Estimates from a network trained on simulations

ML-r²SCAN with HSE06 band edges gives an Ir-for-Zn substitution (Ir_Zn) in triclinic CuZn₃InS₅ (P1, no. 1) (at the allowed chemical potentials that minimize its formation energy) (remark: further charges may be stable) a formation energy with Fermi level at valence band top (charge -1) of 3.55 eV.
ML-r²SCAN with HSE06 band edges predicts that Cr on Sn's site in BeMgSn2As4 (I-4) (in the growth that favours it most) (remark: further charges may be stable) has a formation energy with Fermi level at valence band top (charge -1) of 2.19 eV.
ML-r²SCAN+rVV10 with HSE06 band edges gives the In vacancy (V_In) in tetragonal ordered Ga₀.₅In₀.₅Sb (P-4m2, no. 115) (at the allowed chemical potentials that minimize its formation energy) (remark: further charges may be stable) a formation energy with Fermi level at valence band top (charge -1) of 2.27 eV.
ML-r²SCAN with HSE06 band edges gives a H interstitial defect (Hᵢ) in cubic ordered Mg₀.₇₅Zn₀.₂₅S (P-43m, no. 215) (at the allowed chemical potentials that minimize its formation energy) (remark: further charges may be stable) a formation energy with Fermi level at valence band top (charge -1) of 4.70 eV.
ML-r²SCAN+rVV10 with HSE06 band edges predicts that a N-for-S substitution (N_S) in orthorhombic HgCd₂SeS₂ (Cmc2₁, no. 36) (at the allowed chemical potentials that minimize its formation energy) (remark: further charges may be stable) has a formation energy with Fermi level at valence band top (charge -1) of 4.68 eV.
ML-r²SCAN with HSE06 band edges gives a N-for-Sb substitution (N_Sb) in rhombohedral lithium antimony hexafluoride (R-3, no. 148) (at the allowed chemical potentials that minimize its formation energy) (remark: further charges may be stable) a formation energy with Fermi level at valence band top (charge -1) of 9.82 eV.
ML-r²SCAN with HSE06 band edges gives a K antisite on the Nd site (K_Nd) in orthorhombic KLi₂NdMo₄O₁₅ (Pbcn, no. 60) (at the allowed chemical potentials that minimize its formation energy) (remark: further charges may be stable) a formation energy with Fermi level at valence band top (charge -1) of 5.29 eV.
ML-r²SCAN+rVV10 with HSE06 band edges predicts that a H interstitial defect (Hᵢ) in orthorhombic Ba₂MgAs₂ (Cmc2₁, no. 36) (at the allowed chemical potentials that minimize its formation energy) (remark: further charges may be stable) has a formation energy with Fermi level at valence band top (charge -1) of 1.90 eV.
ML-r²SCAN with HSE06 band edges predicts that a Fe-for-K substitution (Fe_K) in cubic K₂NaInF₆ (Fm-3m, no. 225) (at the allowed chemical potentials that minimize its formation energy) (remark: further charges may be stable) has a formation energy with Fermi level at valence band top (charge -1) of 8.74 eV.
ML-r²SCAN with HSE06 band edges gives Br on O's site in YInO3 (Pnma) (in the growth that favours it most) (remark: further charges may be stable) a formation energy with Fermi level at valence band top (charge -1) of 8.68 eV.
ML-r²SCAN with HSE06 band edges predicts that a H interstitial defect (Hᵢ) in triclinic Mg₂CdIn₂AsP₃ (P-1, no. 2) (at the allowed chemical potentials that minimize its formation energy) (remark: further charges may be stable) has a formation energy with Fermi level at valence band top (charge -1) of 2.97 eV.
ML-r²SCAN with HSE06 band edges gives interstitial O (Oᵢ) in triclinic C₉H₁₇NO₆ (P-1, no. 2) (at the allowed chemical potentials that minimize its formation energy) (remark: further charges may be stable) a formation energy with Fermi level at valence band top (charge -1) of 5.75 eV.
ML-r²SCAN+rVV10 with HSE06 band edges predicts that an O-for-As substitution (O_As) in orthorhombic Sr₃As₄ (Fdd2, no. 43) (at the allowed chemical potentials that minimize its formation energy) (remark: further charges may be stable) has a formation energy with Fermi level at valence band top (charge -1) of 2.51 eV.
ML-r²SCAN+rVV10 with HSE06 band edges gives a H interstitial defect (Hᵢ) in orthorhombic ordered Cd₀.₂Zn₀.₈Te₀.₈Se₀.₂ (Imm2, no. 44) (at the allowed chemical potentials that minimize its formation energy) (remark: further charges may be stable) a formation energy with Fermi level at valence band top (charge -1) of 3.16 eV.
ML-r²SCAN+rVV10 with HSE06 band edges predicts that a Si-for-Sb substitution (Si_Sb) in aluminium antimonide (at the allowed chemical potentials that minimize its formation energy) (remark: further charges may be stable) has a formation energy with Fermi level at valence band top (charge -1) of 1.24 eV.
ML-r²SCAN with HSE06 band edges predicts that Be on Al's site in In2AlAsSe3 (P2221) (in the growth that favours it most) (remark: further charges may be stable) has a formation energy with Fermi level at valence band top (charge -1) of 1.59 eV.
ML-r²SCAN with HSE06 band edges gives a Cr-for-Nb substitution (Cr_Nb) in trigonal BaNbSbO₆ (P-31c, no. 163) (at the allowed chemical potentials that minimize its formation energy) (remark: further charges may be stable) a formation energy with Fermi level at valence band top (charge -1) of 2.92 eV.
ML-r²SCAN+rVV10 with HSE06 band edges gives a vanadium-for-Mg substitution in orthorhombic ordered Mg₀.₅Hg₀.₅S (Pmc2₁, no. 26) (at the allowed chemical potentials that minimize its formation energy) (remark: further charges may be stable) a formation energy with Fermi level at valence band top (charge -1) of 4.04 eV.
ML-r²SCAN with HSE06 band edges gives a P antisite on the In site (P_In) in cubic ordered In₀.₇₅Al₀.₂₅P (P-43m, no. 215) (at the allowed chemical potentials that minimize its formation energy) (remark: further charges may be stable) a formation energy with Fermi level at valence band top (charge -1) of 3.98 eV.
ML-r²SCAN+rVV10 with HSE06 band edges predicts that an Al-for-Sc substitution (Al_Sc) in orthorhombic BaSc₂Se₄ (Pnma, no. 62) (at the allowed chemical potentials that minimize its formation energy) (remark: further charges may be stable) has a formation energy with Fermi level at valence band top (charge -1) of 2.77 eV.
ML-r²SCAN+rVV10 with HSE06 band edges predicts that a F-for-Se substitution (F_Se) in monoclinic ordered SiSe₀.₅S₁.₅ (Cm, no. 8) (at the allowed chemical potentials that minimize its formation energy) (remark: further charges may be stable) has a formation energy with Fermi level at valence band top (charge -1) of 4.33 eV.
ML-r²SCAN+rVV10 with HSE06 band edges gives a Fe-for-In substitution (Fe_In) in cubic indium monophosphide (F-43m, no. 216) (at the allowed chemical potentials that minimize its formation energy) (remark: further charges may be stable) a formation energy with Fermi level at valence band top (charge -1) of 2.53 eV.
ML-r²SCAN+rVV10 with HSE06 band edges predicts that a F-for-Te substitution (F_Te) in orthorhombic AgAlTeSe (I2₁2₁2₁, no. 24) (at the allowed chemical potentials that minimize its formation energy) (remark: further charges may be stable) has a formation energy with Fermi level at valence band top (charge -1) of 3.58 eV.
ML-r²SCAN with HSE06 band edges gives a K-for-Ba substitution (K_Ba) in cubic barium difluoride (Fm-3m, no. 225) (at the allowed chemical potentials that minimize its formation energy) (remark: further charges may be stable) a formation energy with Fermi level at valence band top (charge -1) of 3.36 eV.
ML-r²SCAN+rVV10 with HSE06 band edges gives the Er vacancy (V_Er) in rhombohedral Rb₇Er₆IrS₁₄ (R-3, no. 148) (at the allowed chemical potentials that minimize its formation energy) (remark: further charges may be stable) a formation energy with Fermi level at valence band top (charge -1) of 3.15 eV.
ML-r²SCAN+rVV10 with HSE06 band edges predicts that interstitial B (Bᵢ) in monoclinic K₃BSe₃ (P2₁/m, no. 11) (at the allowed chemical potentials that minimize its formation energy) (remark: further charges may be stable) has a formation energy with Fermi level at valence band top (charge -1) of 4.89 eV.
ML-r²SCAN+rVV10 with HSE06 band edges gives N on Te's site in YCuTe2 (P3m1) (in the growth that favours it most) (remark: further charges may be stable) a formation energy with Fermi level at valence band top (charge -1) of 1.78 eV.
ML-r²SCAN+rVV10 with HSE06 band edges gives an O-for-Se substitution (O_Se) in triclinic Rb₃GePSe₇ (P-1, no. 2) (at the allowed chemical potentials that minimize its formation energy) (remark: further charges may be stable) a formation energy with Fermi level at valence band top (charge -1) of 3.02 eV.
ML-r²SCAN+rVV10 with HSE06 band edges gives N on S's site in YHoTl2S4 (R-3m) (in the growth that favours it most) (remark: further charges may be stable) a formation energy with Fermi level at valence band top (charge -1) of 2.36 eV.
ML-r²SCAN with HSE06 band edges predicts that a Cl-for-O substitution (Cl_O) in triclinic Bi₂S₆O₂₁ (P-1, no. 2) (at the allowed chemical potentials that minimize its formation energy) (remark: further charges may be stable) has a formation energy with Fermi level at valence band top (charge -1) of 4.90 eV.
ML-r²SCAN with HSE06 band edges gives the O vacancy (V_O) in tetragonal Zr₃CO₈ (I-42m, no. 121) (at the allowed chemical potentials that minimize its formation energy) (remark: further charges may be stable) a formation energy with Fermi level at valence band top (charge -1) of 6.97 eV.
ML-r²SCAN with HSE06 band edges predicts that a La-for-Ba substitution (La_Ba) in orthorhombic barium metagermanate (P2₁2₁2₁, no. 19) (at the allowed chemical potentials that minimize its formation energy) (remark: further charges may be stable) has a formation energy with Fermi level at valence band top (charge -1) of 5.83 eV.